* triclinic PmScSiO5 [P-1, No. 2]: ML-r²SCAN+rVV10 distance to the next valence band 0.047 eV
* monoclinic SrBiMnTaO6 [Pc, No. 7]: ML-r²SCAN+U shifted to the HSE06 gap efficiency of an ideal solar cell 0.5 μm thick by direct absorption 0.5 %